Estimates from a network trained on simulations for known or invented materials (not first-principles results).

an ML model of the study of adsorption in HSE06+D4 (starting from r²SCAN+rVV10's structures) run on Li2HgSiSe4 [I-42m, tetragonal], (001)-oriented surface finished: adsorption energy E_ads of CO calculated using HSE06 with the D4 dispersion correction = -0.35 eV
an ML model of the study of adsorption in HSE06+D4 (starting from r²SCAN's structures) run on 6H-Ba3NiRu2O9, (0001)-oriented surface finished: adsorption energy E_ads of OH calculated using HSE06 with the D4 dispersion correction = 0.79 eV
an ML model of the study of adsorption in HSE06 (starting from r²SCAN's structures) run on Y3Nb2N6 [I4/mmm, tetragonal], (103)-oriented surface finished: HSE06 ΔE_ads(Cl) = -3.00 eV
ML-RPBE run on Zn2Ga14Fe3Rh19 [P-1, triclinic], (010)-oriented surface finished: RPBE adsorption energy of H = -0.29 eV
an ML model of the study of adsorption in HSE06+D4 (starting from r²SCAN's structures) run on Zr4GaTe4S4 [R32], (11-20) surface finished: hydrogen adsorption energy E_ads at the HSE06-D4 level = -0.31 eV
an ML model of the study of adsorption in HSE06 (starting from r²SCAN's structures) run on ordered Zr0.5Hf0.5O2 [P-421m, tetragonal], (110)-oriented surface finished: adsorption energy E_ads of OH calculated with the HSE06 hybrid functional = 1.51 eV
ML-RPBE run on Sr2Pd2In [P4/mbm, tetragonal], (201)-oriented surface finished: RPBE adsorption energy of O = -0.66 eV
an ML model of the study of adsorption in HSE06 (starting from r²SCAN's structures) run on La2Sn3 [Cmce, orthorhombic], (111)-oriented surface finished: HSE06 ΔE_ads(H) = -0.23 eV
ML-r2SCAN run on YThSb [Pnma, orthorhombic], (210)-oriented surface finished: r²SCAN ΔE_ads(F) = -3.09 eV
ML-RPBE run on IrGe9O20 [I-4, tetragonal], (211)-oriented surface finished: RPBE adsorption energy of N = 1.33 eV
ML-RPBE run on Ca3Ni8 [Immm, orthorhombic], (114)-oriented surface finished: RPBE Ead(CO) = -2.02 eV
ML-BEEF-vdW, on RPBE's structures run on YVCo3 [P-3m1], (10-13) surface finished: O adsorption energy (BEEF-vdW) = -2.36 eV
ML-RPBE run on cubic double perovskite Sr2NiMoO6, (111)-oriented surface finished: RPBE adsorption energy of H = -0.45 eV
ML-r2SCAN run on Sn3Ge3Sb2P2Pt2 [P21/c, monoclinic], (100)-oriented surface finished: r²SCAN ΔE_ads(H) = -0.23 eV
an ML model of the study of adsorption in HSE06+D4 (starting from r²SCAN's structures) run on Ca2In3Sn [Pmm2, orthorhombic], (101)-oriented surface finished: hydrogen adsorption energy E_ads at the HSE06-D4 level = -0.23 eV
an ML model of the study of adsorption in HSE06 (starting from r²SCAN's structures) run on InCu3AgRuPt2 [P4/mmm, tetragonal], (110)-oriented surface finished: HSE06 ΔE_ads(H) = -0.68 eV
ML-RPBE run on CaMgSc4S8 [R3m], (11-20) surface finished: RPBE Ead(CO) = -0.45 eV
an ML model of the study of adsorption in HSE06+D4 (starting from r²SCAN's structures) run on Ce3Mn4Si4 [Immm, orthorhombic], (103)-oriented surface finished: nitrogen adsorption energy E_ads at the HSE06-D4 level = -1.95 eV
an ML model of the study of adsorption in HSE06 (starting from r²SCAN's structures) run on Ca3Zn4Cu4Si2 [P-1], (20-1) surface finished: HSE06 ΔE_ads(H) = -0.46 eV
an ML model of the study of adsorption in HSE06+D4 (starting from r²SCAN+rVV10's structures) run on TaScO4 [C2/m, monoclinic], (001)-oriented surface finished: hydrogen adsorption energy E_ads at the HSE06-D4 level = 1.23 eV
ML-RPBE run on VNi3P3 [P21/m, monoclinic], (10-1)-oriented surface finished: RPBE Ead(OH) = -0.13 eV
ML-r2SCAN run on Hf24FeGe15 [Imm2, orthorhombic], (010)-oriented surface finished: r²SCAN ΔE_ads(N) = -2.95 eV
ML-RPBE run on MnRh10Si9 [I4/m, tetragonal], (210)-oriented surface finished: RPBE adsorption energy of H = -0.22 eV
ML-r2SCAN run on Sc2Cu [I4/mmm, tetragonal], (110)-oriented surface finished: r²SCAN ΔE_ads(F) = -3.13 eV